* CsGaC9Te2 (space group R3m): ML-r2SCAN estimated VBM–CBM gap 0.00 eV
* Cu2TcGeSn (space group #12): ML-r2SCAN estimated VBM–CBM gap 0.00 eV